Approximate values from a learned model:

| Crystal | Space group | Case | Functional | Diffusion energy barrier [eV] |
|---|---|---|---|---|
| TlZn5Cl11 | C2/m | Tl migration by the interstitial mechanism, charge: 1, path: the easiest | ML-r2SCAN+rVV10 on a learned potential's paths | 0.6 |
| Ti6Pb2O13 | C2/m, no. 12 | Pb vacancy diffusion, ion charge: 2, path: the easiest | ML-r2SCAN+U on a learned potential's paths | 1.9 |
| AlAuS2 | Pccm, no. 49 | S hopping between interstitial positions, path: the easiest | ML-r2SCAN on a learned potential's paths | 0.6 |
| Cu3S2 | P-421m, no. 113 | S vacancy diffusion, ion charge: -2, path: the easiest | ML-HSE06 on a learned potential's paths | 0.8 |